ML estimates for possibly hypothetical materials.

We ran ML-r²SCAN+rVV10 on melt-quenched amorphous magnesium calcium oxide (Mg0.8Ca0.2O) (remark: a learned potential made the glass) and found that its E-modulus is 108 GPa.
We ran ML-r²SCAN+rVV10 on amorphous Ga41Zn28In20Sn11 oxide (remark: a learned potential made the glass) and found that its E-modulus is 109 GPa.
We ran ML-r²SCAN+rVV10 on melt-quenched amorphous MgAlSiOx (Mg:Al:Si = 42:31:27) (remark: a learned potential made the glass) and found that its E-modulus is 113 GPa.
When melt-quenched amorphous Cu–Si–C–O (20 at.% Cu, 52 at.% Si, 19 at.% C and 9 at.% O, mass density 2.235 g cm⁻³) is calculated with ML-r²SCAN+rVV10 (remark: a learned potential made the glass), the E-modulus is 118 GPa.
We ran ML-r²SCAN+rVV10 on amorphous N56Si31Ga13 oxynitride with 83% N (remark: a learned potential made the glass) and found that its E-modulus is 64 GPa.
When amorphous Ge33Se46Te21 is calculated with ML-r²SCAN+rVV10 (remark: a learned potential made the glass), the E-modulus is 18.3 GPa.
When melt-quenched amorphous Al–In–Te–Se (14 at.% Al, 6 at.% In, 68 at.% Te and 12 at.% Se) is calculated with ML-r²SCAN+rVV10 (remark: a learned potential made the glass), the E-modulus is 21.8 GPa.
When melt-quenched amorphous SnZnGaOx (Sn:Zn:Ga = 37:36:27) is calculated with ML-r²SCAN+rVV10 (remark: a learned potential made the glass), the E-modulus is 116 GPa.
We ran ML-r²SCAN+rVV10 on melt-quenched amorphous ZnInWBOx (Zn:In:W:B = 49:21:16:14) (remark: a learned potential made the glass) and found that its E-modulus is 78 GPa.
When melt-quenched amorphous SiZrBOx (Si:Zr:B = 70:17:13) is calculated with ML-r²SCAN+rVV10 (remark: a learned potential made the glass), the E-modulus is 60 GPa.
We ran ML-r²SCAN+rVV10 on melt-quenched amorphous SiAlYBOx (Si:Al:Y:B = 37:32:24:7) (remark: a learned potential made the glass) and found that its E-modulus is 93 GPa.
When melt-quenched amorphous SiCaBOx (Si:Ca:B = 70:20:10) is calculated with ML-r²SCAN+rVV10 (remark: a learned potential made the glass), the E-modulus is 61 GPa.
We ran ML-r²SCAN+rVV10 on melt-quenched amorphous TeMgWOx (Te:Mg:W = 66:29:5) (remark: a learned potential made the glass) and found that its E-modulus is 52.2 GPa.
When amorphous Al oxynitride with 28% N is calculated with ML-r²SCAN+rVV10 (remark: a learned potential made the glass), the E-modulus is 185 GPa.
When amorphous Se30Ge37S33 is calculated with ML-r²SCAN+rVV10 (remark: a learned potential made the glass), the E-modulus is 21.7 GPa.
When melt-quenched amorphous Ta–S (21 at.% Ta and 79 at.% S) is calculated with ML-r²SCAN+rVV10 (remark: a learned potential made the glass), the E-modulus is 23.5 GPa.